Surrogate-model predictions

Si (silicon), diffusion of the Ta(Si)-v(Si) complex, 2+ charge state | ML-HSE06 | migration barrier: 2.12 eV
ZnO [P63mc], Sr migration by the interstitial mechanism, wurtzite, charge +2 | estimated r2SCAN | migration barrier: 0.81 eV
InP (indium(III) phosphide), diffusion of the Cd(In)-v(In) complex, 4- charge state | ML-r2SCAN | migration barrier: 1.76 eV
Ge (germanium), diffusion of the Lu(Ge)-v(Ge) complex, 2- charge state | surrogate r2SCAN | migration barrier: 1.91 eV
fluorite-type calcium fluoride, Co(i) migration, neutral charge state | ML-HSE06 | migration barrier: 0.75 eV
rhombohedral lithium tantalate, As(i) migration, 3+ charge state | ML-r2SCAN | migration barrier: 1.85 eV
tetragonal zirconium oxide, diffusion of the As(Zr)-v(Zr) complex, 3- charge state | estimated r2SCAN | migration barrier: 3.24 eV
3C-silicon carbide, Hf(i) migration, neutral charge state | estimated r2SCAN | migration barrier: 1.9 eV
ZnSe (zinc(II) selenide), Ti(i) migration, 2+ charge state | estimated r2SCAN | migration barrier: 1.21 eV
ZrSiO4 [I41/amd], C migration by the interstitial mechanism, zircon-type, charge -2 | ML-r2SCAN | migration barrier: 1.22 eV
tetragonal strontium titanium oxide, Ge(i) migration, neutral charge state | surrogate r2SCAN | migration barrier: 0.99 eV
GaP [F-43m], C migration by the interstitial mechanism, zinc-blende, charge -1 | ML-r2SCAN | migration barrier: 0.97 eV
bixbyite yttrium(III) oxide, B(i) migration, 3+ charge state | estimated HSE06 | migration barrier: 2.07 eV
ZnTe (zinc telluride), Sb(i) migration, neutral charge state | ML-r2SCAN | migration barrier: 0.6 eV
garnet Y3Al5O12, W(i) migration, 4+ charge state | estimated r2SCAN | migration barrier: 1.57 eV
HfO2 [P21/c], N migration by the vacancy mechanism, monoclinic, on O's site, paired with a vacancy of O, charge +3 | ML-r2SCAN | migration barrier: 1.93 eV
ordered crystalline IGZO, H(i) migration, 1- charge state | ML-HSE06 | migration barrier: 0.96 eV
zinc-blende ZnS, diffusion of the N(S)-v(S) complex, 1+ charge state | ML-estimated r2SCAN | migration barrier: 2.02 eV
rhombohedral lanthanum aluminum oxide, Si(i) migration, 4+ charge state | ML-HSE06 | migration barrier: 2.21 eV
wurtzite beryllia, Ru(i) migration, neutral charge state | estimated HSE06 | migration barrier: 1.08 eV
TiO2 [I41/amd], Lu migration by the interstitial mechanism, anatase, charge +3 | ML-predicted HSE06 | migration barrier: 1.56 eV
ordered zinc-blende In0.5Ga0.5As, Mo(i) migration, 1+ charge state | ML-predicted r2SCAN | migration barrier: 0.66 eV
rhombohedral yttrium oxyfluoride, Mn(i) migration, neutral charge state | surrogate r2SCAN | migration barrier: 1.74 eV
SiO2 [P3221], Hf migration by the interstitial mechanism, α-quartz, charge +1 | ML-estimated r2SCAN | migration barrier: 1.13 eV
CdTe (cadmium telluride), Ti(i) migration, 2+ charge state | ML-r2SCAN | migration barrier: 1 eV
Al (aluminum), O(i) migration | surrogate r2SCAN | migration barrier: 0.85 eV
BN [F-43m], Ge migration by the vacancy mechanism, zinc-blende, on B's site, paired with a vacancy of B, charge -2 | ML-predicted r2SCAN | migration barrier: 3.56 eV
corundum aluminium oxide, diffusion of the Zn(Al)-v(Al) complex, 3- charge state | estimated r2SCAN | migration barrier: 2.42 eV
zinc-blende boron arsenide, Ti(i) migration, 2+ charge state | ML-estimated r2SCAN | migration barrier: 1.78 eV
AlN (aluminum nitride), C(i) migration, 4+ charge state | ML-r2SCAN | migration barrier: 1.84 eV
Rh (metallic rhodium), diffusion of the C(Rh)-v(Rh) complex | ML-predicted r2SCAN | migration barrier: 1.08 eV
orthorhombic yttrium trifluoride, N(i) migration, 1- charge state | ML-estimated r2SCAN | migration barrier: 0.72 eV